ML estimates for materials that may not exist (not first-principles results)

YBiWO$_{6}$ (P-31c, trigonal) by ML-r2SCAN -> splitting between the lowest and second-lowest conduction bands 0.4 eV
Fr2Ga2BiPH2 (I4/m) by ML-r2SCAN+rVV10 -> splitting between the lowest and second-lowest conduction bands 0.9 eV
Cs2PaGa2S6 (F-43m) by ML-r2SCAN+rVV10 -> splitting between the lowest and second-lowest conduction bands 0.2 eV
Rb6GaP3 (P-1) by ML-r2SCAN -> splitting between the lowest and second-lowest conduction bands 0.8 eV
KAgGa$_{2}$Se$_{4}$ (I-4, tetragonal) by ML-r2SCAN -> splitting between the lowest and second-lowest conduction bands 1.5 eV
FrRbI2 (P4/mmm) by ML-r2SCAN+rVV10 -> splitting between the lowest and second-lowest conduction bands 0.7 eV
C$_{13}$H$_{16}$BrNOS (P-1, triclinic) by ML-r2SCAN+rVV10 -> splitting between the lowest and second-lowest conduction bands 0.1 eV
Mg$_{8}$B$_{5}$N$_{10}$H (Imma, orthorhombic) by ML-r2SCAN -> splitting between the lowest and second-lowest conduction bands 0.9 eV
GaCdTe$_{2}$ (P-3m1, trigonal) by ML-r2SCAN+rVV10 -> splitting between the lowest and second-lowest conduction bands 1.1 eV
Cs$_{3}$Cd$_{2}$Br$_{3}$Cl$_{4}$ (Immm, orthorhombic) by ML-r2SCAN+rVV10 -> splitting between the lowest and second-lowest conduction bands 1.5 eV
Sr2ZnSbN (P21/m) by ML-r2SCAN+rVV10 -> splitting between the lowest and second-lowest conduction bands 0.1 eV
KSbSe4O14 (P21/c) by ML-r2SCAN -> splitting between the lowest and second-lowest conduction bands 0.1 eV
RbBeH$_{3}$ (C2/m, monoclinic) by ML-r2SCAN -> splitting between the lowest and second-lowest conduction bands 0.6 eV
Na$_{9}$NS$_{3}$ (Pmmm, orthorhombic) by ML-r2SCAN -> splitting between the lowest and second-lowest conduction bands 1.7 eV
Ra3Dy4O9 (R32) by ML-r2SCAN -> splitting between the lowest and second-lowest conduction bands 1.0 eV
ZnFeO$_{3}$Ba (P2$_{1}$/m, monoclinic) by ML-r2SCAN -> splitting between the lowest and second-lowest conduction bands 1.0 eV
ThPtSb (F-43m, cubic) by ML-r2SCAN+rVV10 -> splitting between the lowest and second-lowest conduction bands 1.1 eV
Ba$_{4}$CdAu$_{2}$S$_{3}$F$_{10}$ (Pm, monoclinic) by ML-r2SCAN -> splitting between the lowest and second-lowest conduction bands 0.6 eV
C$_{10}$H$_{6}$F$_{3}$LiSe$_{6}$ (P-1, triclinic) by ML-r2SCAN+rVV10 -> splitting between the lowest and second-lowest conduction bands 0.1 eV
MgCd$_{2}$ZnSe$_{4}$ (I-42m, tetragonal) by ML-r2SCAN+rVV10 -> splitting between the lowest and second-lowest conduction bands 1.8 eV
Ba$_{3}$Y$_{2}$O$_{5}$Cl$_{2}$ (Pmm2, orthorhombic) by ML-r2SCAN -> splitting between the lowest and second-lowest conduction bands 0.4 eV
NaB$_{2}$TeN$_{2}$F$_{21}$ (C2/c, monoclinic) by ML-r2SCAN+rVV10 -> splitting between the lowest and second-lowest conduction bands 0.0 eV
K$_{3}$LaU$_{2}$O$_{9}$ (P-3m1, trigonal) by ML-r2SCAN -> splitting between the lowest and second-lowest conduction bands 0.1 eV
Cd$_{3}$(Cu$_{4}$O$_{4}$)$_{2}$(OH)$_{2}$ (C2/m, monoclinic) by ML-r2SCAN+rVV10 -> splitting between the lowest and second-lowest conduction bands 0.2 eV
RbKCeSe$_{3}$ (P2$_{1}$/m, monoclinic) by ML-r2SCAN+rVV10 -> splitting between the lowest and second-lowest conduction bands 0.0 eV
Mg2SeI2 (R-3m) by ML-r2SCAN+rVV10 -> splitting between the lowest and second-lowest conduction bands 1.4 eV
LiHBrCl (P1, triclinic) by ML-r2SCAN+rVV10 -> splitting between the lowest and second-lowest conduction bands 1.4 eV
Sr2CuO2Cl (R-3m) by ML-r2SCAN -> splitting between the lowest and second-lowest conduction bands 1.4 eV
Na$_{7}$VCd$_{4}$O$_{16}$ (I4$_{1}$/a, tetragonal) by ML-r2SCAN -> splitting between the lowest and second-lowest conduction bands 0.1 eV
Li2SeF8 (P-1) by ML-r2SCAN+rVV10 -> splitting between the lowest and second-lowest conduction bands 2.6 eV
ZnGeSi2O6 (C2/c, monoclinic) by ML-r2SCAN -> splitting between the lowest and second-lowest conduction bands 0.3 eV
Sn$_{2}$As$_{2}$Te$_{5}$ (P-3m1, trigonal) by ML-r2SCAN+rVV10 -> splitting between the lowest and second-lowest conduction bands 0.0 eV